Within ML-DFT-r2SCAN, MoMn$_5$Co$_6$ [Immm, No. 71] is found to have a unscreened plasma energy of free electrons of 2.89 eV.

Sc$_6$CO$_2$Si$_3$ [C2/m, No. 12] was studied in ML-DFT-r2SCAN, where its unscreened plasma energy of free electrons equals 2.90 eV.

BaIn2GaCu2Ni2 [P1] was studied in ML-DFT-r2SCAN, where its unscreened plasma energy of free electrons equals 4.34 eV.

SrCa$_3$Hf$_3$ [Cmmm, No. 65] was studied in ML-DFT-r2SCAN, where its unscreened plasma energy of free electrons equals 2.24 eV.

Within ML-DFT-r2SCAN, MgNi3Zr3 [P63/m] is found to have a unscreened plasma energy of free electrons of 2.59 eV.

monoclinic Al2BeAg6 [C2/m, monoclinic] was studied in ML-DFT-r2SCAN, where its unscreened plasma energy of free electrons equals 7.09 eV.

Within ML-DFT-r2SCAN, La$_2$Be$_2$N$_3$ [C2/m, No. 12] is found to have a unscreened plasma energy of free electrons of 2.77 eV.

La6As5F [C2/m] was studied in ML-r²SCAN+rVV10, where its unscreened plasma energy of free electrons equals 3.10 eV.

Ca$_2$PtPd$_3$Ga$_4$ [P$\bar{4}$m2, No. 115] was studied in ML-DFT-r2SCAN, where its unscreened plasma energy of free electrons equals 4.82 eV.

Sr2PdRh4Ge3 [P-4m2] was studied in ML-DFT-r2SCAN, where its unscreened plasma energy of free electrons equals 2.93 eV.

BaCaLa$_2$Sn [P4/mmm, No. 123] was studied in ML-DFT-r2SCAN, where its unscreened plasma energy of free electrons equals 2.46 eV.

Within ML-DFT-r2SCAN, Ba2Pt3AgSi4 [P-4m2] is found to have a unscreened plasma energy of free electrons of 4.24 eV.

Ru$_2$MnSi [P4/mmm, No. 123] was studied in ML-DFT-r2SCAN, where its unscreened plasma energy of free electrons equals 3.99 eV.

Within ML-DFT-r2SCAN, Fe$_3$Rh$_2$Ir$_3$ [P4/mmm, No. 123] is found to have a unscreened plasma energy of free electrons of 4.36 eV.

Within ML-DFT-r2SCAN, ScNi$_6$Co$_5$ [Immm, No. 71] is found to have a unscreened plasma energy of free electrons of 4.43 eV.

Within ML-DFT-r2SCAN, Ho$_3$ScZn$_6$Au$_2$ [I4/mmm, No. 139] is found to have a unscreened plasma energy of free electrons of 3.84 eV.